Rough figures, taken from calculations and perturbed at random

Formula & Space group & Case & Method & Binding energy (positive if they attract) (Al_Hf(0) + F_O(+1) → Al_Hf–F_O(+1)) [eV] \\
\hline
monoclinic HfO2 & P21/c & Al on Hf's site next to F on O's site & approximate HSE06 & 0.28 \\